1. AgMg4(AsO4)3 (I-42d): ML-DFT-HSE06 estimated band-gap energy 3.86 eV